Estimates for ideal, clean interfaces

- W(100) [Pm-3n]/Sb2Te2Se(0001) [R-3m]: ML-predicted r2SCAN+rVV10 (remark: this method failed a lab check: work of separation) work of separation 2.36 J/m²